{"compound": "TiZn3–InAs(100) interface", "method": "ML-r2SCAN with HSE06 band edges", "remark": "this method failed a lab check", "n-type SBH [eV]": -0.45}
{"compound": "R-3m Cs2O(0001) on Fd-3m LaRh2(100)", "method": "ML-r2SCAN+rVV10", "remark": "this method failed a lab check", "interfacial work of separation [J/m2]": 0.63}
{"compound": "(105) AuTi2ZrN surface", "space_group": "P4/mmm, #123", "method": "ML-DFT-r2SCAN", "work function φ [eV]": 3.38}
{"compound": "NiTe2O6F2", "space_group": "P-3, #147", "method": "ML-r2SCAN+U+rVV10", "predicted E_gap [eV]": 2.38}
{"compound": "Sn3Hf on amorphous SiO2", "method": "ML-DFT-r2SCAN", "remark": "a learned potential made the glass", "unrelaxed W_ad [J/m2]": 0.12}
{"compound": "Al0.875Ga0.125As0.5625P0.4375/Al0.875Ga0.125P0.875Sb0.125 on GaAs(001)", "method": "ML-HSE06 with spin–orbit coupling", "remark": "this method failed a lab check", "valence band offset of Al0.875Ga0.125As0.5625P0.4375 with respect to Al0.875Ga0.125P0.875Sb0.125 [eV]": -0.14}
{"compound": "amorphous SiO2/HfO2 interface modified by an oxide layer of 75 at.% Ti and 25 at.% Ra on a cation basis", "method": "ML-DFT-r2SCAN", "remark": "a learned potential made the glass; this method failed a lab check; the HfO2 is largely crystalline", "V_t shift [V]": -0.479}
{"compound": "ThOSe", "space_group": "P4/nmm", "system": "La on Th's site, in the growth that favours it most", "method": "ML-r2SCAN with HSE06 band edges", "remark": "further charges may be stable", "midgap formation energy [eV]": -0.08}